None of the values below was calculated or measured; each is a machine-learned estimate of what the named method would yield. Some random noise has been added.

Checked the ML-predicted HSE06 association energy (energy released on pairing, with all species neutral) for the 1NN complex of Be occupying one Si site with substitutional Fe on the Ge site in SiGe and got about 0.31 eV.
Applied to Te on a host lattice site paired with Cr at an interstitial site at nearest-neighbour distance in Si (Fd-3m) (remark: all defects neutral), ML-predicted HSE06 gives the defect-defect binding energy as 0.4 eV.
For reference, the ML-predicted HSE06 binding energy for P at a site normally held by Si directly beside Co at a site normally held by Ge in SiGe, ordered as zinc blende (the real alloy is random) (remark: all defects neutral) is about 1.9 eV.
For a system consisting of a pair of adjacent defects in Ge (Fd-3m) comprising substitutional P and As substituting for Ge, the ML-predicted HSE06 pair binding energy (energy of the isolated neutral defects minus that of the neutral pair) is 0.5 eV.
Next is O substituting for Ge paired with interstitial Hf at nearest-neighbour distance in SiGe (F-43m), where ML-predicted HSE06 puts the defect-pair binding energy (all species neutral, positive for attraction) at 2.58 eV.
